# Properties predicted by machine learning for known or invented materials (not first-principles results)

We ran ML-r2SCAN on ScTaN$_2$ [R-3m, no. 166] and found that its plasma frequency is 7.14 eV.
We ran ML-r2SCAN on La4In3Ga [P4/mmm] and found that its plasma frequency is 3.12 eV.
We ran ML-r2SCAN on Ba3Nb2Zn [Pnma] and found that its plasma frequency is 1.65 eV.
We ran ML-r2SCAN, from the Fermi surface on Co$_3$Rh$_2$Ir$_4$ [C2/m, no. 12] and found that its mean plasma frequency is 4.29 eV.
When Hf$_3$PdCu$_3$Sn$_2$ [P-62m, no. 189] is calculated with ML-r2SCAN, the plasma frequency is 2.51 eV.
We ran ML-r2SCAN on Mg$_5$Tc$_2$ [I4/mmm, no. 139] and found that its plasma frequency is 3.87 eV.
When Nb$_8$VGaGe$_9$ [P-6, no. 174] is calculated with ML-r2SCAN, the plasma frequency is 2.43 eV.
We ran ML-r2SCAN on La$_2$CuZn$_2$ [C2/m, no. 12] and found that its plasma frequency is 2.73 eV.
We ran ML-r2SCAN on Sr$_2$MgGa [Fm-3m, no. 225] and found that its plasma frequency is 4.15 eV.
We ran ML-r2SCAN+rVV10 on Ag$_3$As$_2$ [P-1, no. 2] and found that its plasma frequency is 3.47 eV.
When V$_3$W [Immm, no. 71] is calculated with ML-r2SCAN, the plasma frequency is 5.91 eV.
We ran ML-r2SCAN+rVV10 on BaIn2Bi2 [P63/mmc] and found that its plasma frequency is 0.83 eV.
When Al$_4$PtAu$_3$ [Pmm2, no. 25] is calculated with ML-r2SCAN, the plasma frequency is 6.03 eV.
When AlAs$_2$S$_6$ [P4/mmm, no. 123] is calculated with ML-r2SCAN+rVV10, the plasma frequency is 2.66 eV.
We ran ML-r2SCAN on BaRh$_5$ [Pm, no. 6] and found that its plasma frequency is 3.57 eV.
When Cu$_6$Mo [C2/m, no. 12] is calculated with ML-r2SCAN, the plasma frequency is 4.46 eV.